Surrogate-model predictions

Task: estimate the ML-estimated r²SCAN+rVV10 result for the CuAu(101)/Ti-terminated 312 MAX-type Ti₃AlC₂(0001) interface (remark: this method has passed no lab check, and failed one on pairs that react).
Answer: work of separation 3.97 J/m²

Q: What does ML-estimated r²SCAN+rVV10 give for rhombohedral Ba₃As₂O₈(01-12)/monoclinic LaTaO₄(100)?
A: The work of separation is 1.43 J/m².

Task: estimate the ML-estimated r²SCAN+rVV10 result for tetragonal W₂B(211)/orthorhombic Sn₂S₃(001) (remark: this method failed a lab check: work of separation).
Answer: work of separation 1.99 J/m²

Task: estimate the ML-estimated r²SCAN+rVV10 result for Pm-3m NbO(100) on P63/mmc Ho(0001).
Answer: work of separation 3.14 J/m²

Q: What does ML-estimated r²SCAN+rVV10 give for β-Ta₂N(11-2-1)/delafossite PtCoO₂(0001)?
A: The work of separation is 6.71 J/m².

Q: What does ML-estimated r²SCAN+rVV10 give for bcc Cs(110)/rhombohedral CuRhO₂(01-12) (remark: this method failed a lab check: work of separation)?
A: The work of separation is 0.94 J/m².

Q: What does ML-estimated r²SCAN+rVV10 give for Fm-3m TbAs(100) on Pnma Cr3C2(001)?
A: The work of separation is 2.5 J/m².

Task: estimate the ML-estimated r²SCAN+rVV10 result for CrB-type TaB(010)/hexagonal AlN(10-10) (remark: this method failed a lab check: work of separation).
Answer: work of separation 3.09 J/m²

Task: estimate the ML-estimated r²SCAN+rVV10 result for P4/mmm CoPt(100) on P-3m1 Sb2Te(0001).
Answer: work of separation 2.26 J/m²

Q: What does ML-estimated r²SCAN+rVV10 give for cubic TiIr₃(111)/cubic InSb(100) (remark: this method failed a lab check: work of separation)?
A: The work of separation is 2.42 J/m².

Task: estimate the ML-estimated r²SCAN+rVV10 result for C15 YNi₂(110)/cubic LaPb₃(100).
Answer: work of separation 2.25 J/m²

Q: What does ML-estimated r²SCAN+rVV10 give for CsCl-type YbPd(110)/cubic CdF₂(111) (remark: this method failed a lab check: work of separation)?
A: The work of separation is 1.9 J/m².